# Output of a DFT surrogate for possibly hypothetical materials

ML-r2SCAN gives Fe<sub>6</sub>Co<sub>4</sub>Ni<sub>6</sub>Pd<sub>9</sub> intermetallic [#139] an interband ε<sub>2</sub> at 0.5 eV of 66.